None of the values below was calculated or measured; each is a machine-learned estimate of what the named method would yield. Some random noise has been added.

As for LaOBr (001) (matlockite type) coated with Cd (0001), with B at 0.50 monolayer coverage at the boundary (remark: this method failed a lab check: a work of adhesion's change between two substrates), the film-substrate work of separation (including relaxation, with the impurity remaining on the surface where it is more stable) with ML-r²SCAN+rVV10 comes out at 0.31 J m⁻².
If ML-r²SCAN+rVV10 is used for ScB2 (10-11) (aluminium diboride type) covered first with 5.7e14 H atoms per square centimetre and then with Au (001) (remark: this method has passed no lab check, and failed one on pairs that react), the resulting work of separation (relaxed separated slabs minus the joined interface, per unit area, with the impurity on its preferred side) is 1.62 J m⁻².
The ML-r2SCAN value of the energy of segregation (dopant at the optimal interface site minus dopant in the semiconductor) for Be substituting for Ge at the Y3Si5 (AlB2 type with ordered vacancies)/Ge (001) interface (remark: an idealized interface) is -1.2 eV.
Property: binding energy (positive if they attract) (between neutral defects); system: the chromium-sodium pair (Cr_i–Na_i) in Si (silicon); ML-HSE06 value: 0.75 eV.
The segregation energy (best interface site versus semiconductor bulk, negative values favour pile-up) obtained with ML-r2SCAN for a single Sb atom replacing Si where Ir meets Si (001) (remark: an idealized interface) is about -1.0 eV.
For diamond-cubic germanium (Fd-3m, no. 227) containing an interstitial Ta atom attached to a dopant-vacancy complex of composition SbV (remark: all defects neutral), ML-HSE06 gives the interstitial-to-cluster binding energy as 2.9 eV.
ML-r2SCAN | the Ru/Ge (111) interface with Se on a host lattice site (remark: an idealized interface) | interface segregation energy | about -2.5 eV
The ML-r2SCAN result for the dopant segregation energy of one Cr atom in an interstitial position at the Ta/Ge (001) interface (remark: an idealized interface) is -2.90 eV.
If you need the bulk-to-interface segregation energy for Cr at an interstitial site at the buried interface of TiPt3-covered Si (001) (remark: an idealized interface), ML-r2SCAN gives -1.5 eV.
Next is the complex formed by interstitial Au and substitutional Sc on the Si site in zinc-blende SiGe (ordered alloy structure), where ML-HSE06 puts the pairing energy (> 0 is attractive) for neutral defects at 2.30 eV.
With the ML-r2SCAN functional, the film-substrate work of separation (including relaxation, with the impurity remaining on the surface where it is more stable) for Ag (111)/WB (112) (α-MoB type) with 1.3e15 atoms/cm² of B between film and substrate (remark: not checked against measurements) works out to 1.3 J m⁻².
The ML-HSE06 data give the E_bind (neutral defects, isolated defects minus complex) for an indium–fluorine defect pair (In_Ge–F_i) in diamond-cubic Ge (Fd-3m, no. 227) as about 0.8 eV.
The ML-HSE06 functional places the interstitial detachment energy (cost of moving the added interstitial far from the cluster, all species neutral) for one Nb atom in an interstitial position bound to a monovacancy with four In substituted in its first shell in diamond cubic Si at about 1.41 eV.
For reference, the ML-HSE06 incremental interstitial binding energy for the defect in Si-I made by adding an interstitial Cr atom to a vacancy with two Bi on neighbouring lattice sites (remark: all defects neutral) is 2.2 eV.
What does ML-r2SCAN give for the interfacial segregation energy of the Ir/Si (110) heterointerface hosting the Zn interstitial (remark: an idealized interface)? -2.64 eV.
